ML-DFT (r2SCAN) predicts that LaYMo2N6 [P21/m] has an effective mass of holes of 1.4 mₑ.
ML-r2SCAN+rVV10 gives ordered Ba₀.₅Ca₀.₅Te [Fd3̄m] an effective mass of holes of 0.7 mₑ.
ML-r2SCAN+rVV10 predicts that P₂₀H₁₅NO [P2₁] has an effective mass of holes of 5 mₑ.
ML-r2SCAN+rVV10 predicts that FrRbPbBr₄ [I4mm] has an effective mass of holes of 0.29 mₑ.
ML-DFT (r2SCAN) gives CaYP₇O₂₀ [C2/c] an effective mass of holes of 13 mₑ.
ML-r2SCAN+U+rVV10 predicts that RbNiScCl6 [R3m] has an effective mass of holes of 6 mₑ.
ML-r2SCAN+rVV10 gives TlTaH₂Br₈ [C2/m] an effective mass of holes of 1.6 mₑ.
ML-DFT (r2SCAN) predicts that CsVTeO₆ [Ima2] has an effective mass of holes of 2.9 mₑ.
ML-r2SCAN+rVV10 predicts that TeS2 [Cmcm] has an effective mass of holes of 0.30 mₑ.
ML-DFT (r2SCAN) gives CsRbCuF₄ [Cmcm] an effective mass of holes of 2.1 mₑ.
ML-r2SCAN+rVV10 predicts that SrPa₂S₆ [P3̄1m] has an effective mass of holes of 1.8 mₑ.
ML-DFT (r2SCAN) gives Co3ZrO5 [Pca21] an effective mass of holes of 7 mₑ.
ML-HSE06 with spin-orbit coupling where it matters, averaged at 300 K, over all directions predicts that Mg₄GaAsTe₄ [Cmc2₁] (carriers: holes) has an average effective mass of holes with the HSE06 hybrid functional of 0.8 mₑ.
ML-DFT (r2SCAN) predicts that BaCa2O3 [C2/m] has an effective mass of holes of 1.6 mₑ.
ML-r2SCAN+rVV10 gives Rb₂MgTe₂ [Ibam] an effective mass of holes of 2.0 mₑ.
ML-DFT (r2SCAN) gives CaLaAgSe₃ [Cmcm] an effective mass of holes of 1.1 mₑ.
ML-r2SCAN+U+rVV10 predicts that RbScVBr6 [P-6] has an effective mass of holes of 23 mₑ.
ML-r2SCAN, averaged at 300 K, over all directions gives Al₂Ga₅MoN₁₀ [P1̄] an average hole effective mass of 3.0 mₑ.
ML-r2SCAN+U+rVV10 gives K2CrCl4 [Cmmm] an effective mass of holes of 11 mₑ.
ML-r2SCAN+rVV10 gives GaHfF7 [Pmna] an effective mass of holes of 9 mₑ.
ML-r2SCAN+rVV10 predicts that BiAgP₂Se₆ [P3̄1c] has an effective mass of holes of 1.6 mₑ.
ML-DFT (r2SCAN) predicts that Ra3MgCa2W2O12 [P1] has an effective mass of holes of 5 mₑ.
ML-r2SCAN+rVV10 gives C₁₁H₁₄N₂O₆S [P2₁] an effective mass of holes of 10 mₑ.
ML-DFT (r2SCAN) predicts that CaGa₂S₄ [Cccm] has an effective mass of holes of 0.9 mₑ.